crystal & symmetry & case & functional & remark & result \\
\hline
PrNO$_5$H$_2$ & P2$_1$ & - & ML-r2SCAN+rVV10 & - & hole mass 9.7 m_e \\
TaNiRuIr & Pmmm & Ni and Ru on each other's sites, charge: 0 & ML-r²SCAN & - & energy to exchange two nearby atoms -0.03 eV \\
AgNa$_2$RbS$_2$ & I4/mmm & - & ML-r2SCAN+rVV10 & - & mean electron mass 0.43 electron masses \\
Sn$_4$Mg$_3$Ba$_2$F$_{20}$ & P4bm & - & an ML model of an optimally tuned hybrid with spin-orbit coupling & - & estimated band gap 6.71 eV \\
tetragonal YB$_4$(100) on cubic LaMg$_2$(110) & - & - & ML-r2SCAN+rVV10 & this method failed a lab check & work of separation 2.86 J/m² \\
chalcopyrite CuBS$_2$(101) deposited on cubic Si(110) & - & - & ML-r2SCAN+rVV10 with HSE06 band edges & - & valence offset (film less substrate) -0.56 eV \\
NbH$_2$/O-terminated diamond(111) metal-semiconductor junction & - & - & ML-r²SCAN & - & interface energy -5.54 J/m² \\
Zn18IrMo17N36 & P1 & (011) surface & ML-r²SCAN & - & surface energy 1.87 J/m² \\
NiLuAs (1 1 0) & F-43m & - & ML-r²SCAN & - & ionization potential 3.52 eV \\
W$_5$Ru$_6$FeV$_6$Mn$_6$ (3 1 1) & Amm2 & - & an ML model of the study of adsorption in HSE06 (starting from r2SCAN's structures) & - & adsorption energy of OH by HSE06 -1.60 eV \\
ordered Sr$_{0.5}$Ca$_{0.5}$Ti$_2$HgO$_6$ (0 1 -1) & P-1 & - & ML-r2SCAN+rVV10 & - & surface energy 1.17 J/m² \\
CsCl-type VTc(100) on L-Mg$_2$NF(001) & - & - & ML-r2SCAN+rVV10 & this method failed a lab check & work of separation 2.33 J/m² \\
ZnNi (1 0 0) & Pm-3m & - & an ML model of the study of adsorption in HSE06 (starting from r2SCAN's structures) & - & adsorption energy of H by HSE06 -0.64 eV \\
Si$_9$Ag$_5$Ru$_{15}$Au & P4/mmm & - & ML-r²SCAN & - & bulk modulus 216 GPa \\
Ce$_6$Ra$_7$BaO$_{20}$ & C222$_1$ & one radium and one cerium atom with their lattice sites swapped, charge: 0 & ML-r²SCAN & - & energy to exchange two nearby atoms 2.12 eV \\
BaCd/a-ZrO$_2$ & - & - & ML-r²SCAN & a learned potential made the glass & unrelaxed work of separation 2.38 J/m² \\
Co$_6$SrLa$_{12}$ & Im-3 & - & ML-r²SCAN & - & plasma frequency 1.83 eV \\
Ta$_2$Si/InGaP$_2$(110) metal-semiconductor junction & - & - & ML-r²SCAN & - & interface energy 1.15 J/m² \\
Fe$_2$Gd (1 1 1) & Fd-3m & - & ML-r²SCAN & - & work function 2.76 eV \\
TiRuSi & P-62m & - & ML-r²SCAN & - & plasma frequency 3.09 eV \\
NbCu$_2$AgTe$_4$ & P-42m & temperature: 300 & ML-r²SCAN & - & mean lattice thermal conductivity with one isotope of each element at 300 K by the Boltzmann equation in r2SCAN 3.8 W/(m K) \\
In$_2$Ca & P6$_3$/mmc & - & ML-r²SCAN & - & energy of formation -0.59 eV per atom \\
amorphous Zr76Ta18Fe6 & - & - & ML-r²SCAN & a learned potential made the glass & formation energy 0.15 eV/atom \\
Ti$_7$Cs$_9$Te$_{14}$N$_3$ & P-42m & - & ML-r2SCAN+rVV10 & - & shear modulus 8.5 GPa \\
RuO$_2$(110)–SnO monolayer interface & - & - & ML-r2SCAN+rVV10 with HSE06 band edges & this method failed a lab check & electron barrier 2.32 eV \\
PtPd$_5$ & Cmmm & - & ML-PBEsol & - & resistivity at 300 K 8.9 μΩ cm \\
Zr$_2$Hf$_6$Ca$_3$N$_{11}$ & R-3m & - & ML-r²SCAN & - & plasma frequency 4.55 eV \\
GaInO$_3$ & Cm & - & ML-r²SCAN & - & electronic permittivity 4.01 \\
Co & P63/mmc & dilute Si solute & ML-r²SCAN & - & heat of solution from its element -1.01 eV \\
P42/mnm GeO2(110) on P4/nmm PbClF(001) & - & - & ML-r2SCAN+rVV10 with HSE06 band edges & - & valence offset (film less substrate) -0.78 eV \\
AgTh2N3 & Pnma & (001) surface, from the bulk band edges & ML-HSE06 & - & ionization potential 4.03 eV \\
CaBa$_2$P$_2$ & P2$_1$/c & - & ML-r2SCAN+rVV10 & - & estimated band gap 1.74 eV \\